Estimated by a model fitted to DFT

* Y2C3(110) (I-43d) on top of PrScO3(001) (Pnma): estimated r2SCAN+rVV10 (remark: this method failed a lab check: work of separation) work of separation (WoS) 1.76 J/m^2